Estimates for ideal, clean interfaces

ML-predicted r2SCAN+rVV10 gives HoTl (100) [Pm-3m] grown on TaN (10-11) [P-6m2] a W_sep of 3.57 J/m^2.
ML-predicted r2SCAN+rVV10 predicts that Cu2SiSe3 (010) [Cc] grown on LaGaO3 (100) [Pnma] has a W_sep of 1.5 J/m^2.